Ba4In3Si3PPb (P4/mmm) by ML-r²SCAN+rVV10 -> 13 component of the elastic stiffness tensor in Voigt notation 22 GPa